Estimated by a model fitted to DFT

| Formula | Symmetry | Case | Theory | Remark | Result |
|---|---|---|---|---|---|
| fluorite CaF2 | - | Hf_Ca substitutional defect adjacent to an empty F lattice site | ML-HSE06 | - | stabilization energy of the pair in Hf_Ca(+2) + v_F(+1) → Hf_Ca–v_F(+3) -0.92 eV |
| zinc-blende BAs | - | O replacing an As atom beside substitutional Br on the As sublattice | surrogate HSE06 | shallow levels aren't counted | +1/0 charge-state transition energy above the VBM 1.41 eV |
| sapphire (Al2O3) | - | Li on the Al site beside C substituting for Al | estimated HSE06 | shallow levels aren't counted | -3/-5 level relative to the VBM 6.78 eV |
| hafnon, HfSiO4 | - | Zn on Hf's site next to a vacancy of O | estimated HSE06 | shallow levels aren't counted | E(0/-2) − E_VBM 4.22 eV |
| monoclinic HfO2 | - | B on Hf's site next to C on O's site | surrogate HSE06 | shallow levels aren't counted | transition level above valence band (+5/+3) 2.02 eV |
| wurtzite GaN | P63mc | first-neighbour pair formed by the Mo_Ga substitutional defect and the C-on-Ga substitution | ML-predicted HSE06 | - | energy released by the reaction C_Ga(+1) + Mo_Ga(+2) → C_Ga–Mo_Ga(+3) -0.01 eV |
| α-SnO | P4/nmm | complex of C at an O site and S substituting for O | estimated HSE06 | - | equilibrium binding energy at the valence band's top 0.52 eV |
| rutile TiO2 | P42/mnm | Cl on O's site next to Mn on Ti's site | surrogate HSE06 | - | association energy for Cl_O(+3) + Mn_Ti(+2) → Cl_O–Mn_Ti(+5) -0.21 eV |